Machine-learning estimates, not calculations

compound	system	method	remark	result
bixbyite In2O3	Na on In's site next to S on O's site	ML-HSE06	-	charge-conserving binding energy for Na_In(0) + S_O(+2) → Na_In–S_O(+2) 4.12 eV
wurtzite AlN	nearest-neighbour configuration of the Hf-on-Al substitution and the Se-on-N substitution	ML-predicted HSE06	shallow levels aren't counted	depth of the +2/+1 level below the CBM 1.76 eV
polar orthorhombic HfO2	Na-on-Hf substitution paired with substitutional Mg on the Hf site at nearest-neighbour distance	ML-predicted HSE06	-	energy released by the reaction Mg_Hf(0) + Na_Hf(-1) → Mg_Hf–Na_Hf(-1) 1.43 eV
β-Ga2O3	nearest-neighbor pair of a gallium atom at an interstitial site and an arsenic atom occupying a gallium site	ML-estimated HSE06	shallow levels aren't counted	ε(+5/+3) referenced to the valence band edge 1.52 eV